{"compound": "Sn9Te5Pd6Ru3Rh3", "space_group": "P-43m, No. 215", "system": "v_Sn⁰ center, Sn-rich regime", "method": "ML-DFT (r2SCAN)", "E_form [eV]": 1.7}
{"compound": "glassy SiSeS (atomic ratio Si:Se:S = 4:67:29)", "method": "an ML model of a learned potential", "mass density (ρ) [g cm⁻³]": 3.4}
{"compound": "KAgF2", "space_group": "R-3m", "method": "ML-r²SCAN+rVV10", "E_form [eV atom⁻¹]": -2.1}
{"compound": "Ba2YInSe4", "space_group": "P2/m, No. 10", "system": "(111) slab, from the bulk band edges", "method": "ML-hybrid DFT (HSE06)", "IP [eV]": 3.2}
{"compound": "glassy Si18.5Sr11.2B8.9O61.5", "method": "ML-DFT (r2SCAN)", "remark": "a learned potential made the glass", "dielectric constant κ (static)": 6.8}
{"compound": "Mg3WN4", "space_group": "Pmn21, No. 31", "system": "Mg_i center", "method": "ML-hybrid DFT (HSE06)", "remark": "further charges may be stable", "ε(+1/0) − Ev [eV]": 3.9}
{"compound": "Ba12CaAg5", "space_group": "Immm", "method": "ML-DFT (r2SCAN)", "Drude plasma energy ħΩ_p [eV]": 1.5}
{"compound": "SnIF3", "space_group": "P-6m2, No. 187", "method": "ML-PBE0", "predicted Eg [eV]": 2.6}